Output of a DFT surrogate (not simulated directly):

Crystal, Symmetry, Method, Resistivity at 300 K [μΩ cm]
Mg3Au2, P4/mbm, ML-PBEsol + spin-orbit coupling, 10.0
MgZr3Al7In, I4/mmm, ML-r2SCAN, 15.9
HoPdAl, Pnma, ML-r2SCAN, 32.4
RhNb3, Pm-3m, ML-r2SCAN, 26.3
La2RhZn8, P4/mmm, ML-r2SCAN, 47
Pt2Bi3Te, P-4, ML-r2SCAN, 42.1
YPuPo3B2Ir3, P6/mmm, ML-PBEsol + spin-orbit coupling, 101
NbMnSi, P-62m, ML-r2SCAN, 103
ScPd5Al4, P4/mmm, ML-PBEsol, 12.5
Sc3CP2, Immm, ML-r2SCAN, 27.9
TaW5Sn2, P-3m1, ML-r2SCAN, 31.7
WMoN, P-421m, ML-r2SCAN, 32.1
Sb2Po2Te, R-3m, ML-PBEsol + spin-orbit coupling, 44.5
HfZr2NbNi4Pt4, Cmm2, ML-r2SCAN, 24.2
CuSn, P63/mmc, ML-r2SCAN, 5.8
MgHf4P5, C2/m, ML-r2SCAN, 29.5